{"formula": "SnIn2MgN4", "sg": "Pc", "case": "neutral Va_N center, N-rich", "xc": "ML-DFT (r2SCAN)", "E_form [eV]": 1.10}
{"formula": "TbTh31", "sg": "Pm-3m", "case": "neutral Th vacancy, Th-rich", "xc": "ML-DFT (r2SCAN)", "E_form [eV]": 1.59}
{"formula": "Sn2AgZn2Ta2Ba", "sg": "I-43m", "case": "neutral Va_Zn center, Zn-rich", "xc": "ML-DFT (r2SCAN)", "E_form [eV]": 0.89}
{"formula": "Zn2Cu2La3Ge4", "sg": "Immm", "case": "neutral Va_Cu center, Cu-rich", "xc": "ML-DFT (r2SCAN)", "E_form [eV]": 0.76}
{"formula": "InZn3Sc9N2", "sg": "P4/nmm", "case": "neutral Va_Sc center, Sc-rich", "xc": "ML-DFT (r2SCAN)", "E_form [eV]": 1.69}
{"formula": "Na7SiS5", "sg": "Cmcm", "case": "neutral Si vacancy, Si-rich", "xc": "ML-DFT (r2SCAN)", "E_form [eV]": 1.58}
{"formula": "BiSbTe3", "sg": "Pnma", "case": "neutral Va_Sb center, Sb-rich", "xc": "ML-r²SCAN+rVV10", "E_form [eV]": 1.66}
{"formula": "Al2LiTa", "sg": "P-3m1", "case": "neutral Va_Ta center, Ta-rich", "xc": "ML-DFT (r2SCAN)", "E_form [eV]": 2.06}
{"formula": "UPdRbS3", "sg": "Cmcm", "case": "neutral Va_Pd center, Pd-rich", "xc": "ML-r²SCAN+rVV10", "E_form [eV]": 0.85}
{"formula": "Bi11Ti6SbP2", "sg": "I4/m", "case": "neutral Va_P center, P-rich", "xc": "ML-r²SCAN+rVV10", "E_form [eV]": 2.39}
{"formula": "As6Sn5", "sg": "C2/c", "case": "neutral Va_Sn center, Sn-rich", "xc": "ML-DFT (r2SCAN)", "E_form [eV]": 1.19}
{"formula": "Sr4Sb4Si2Te9", "sg": "Pbam", "case": "neutral Si vacancy, Si-rich", "xc": "ML-r²SCAN+rVV10", "E_form [eV]": 0.56}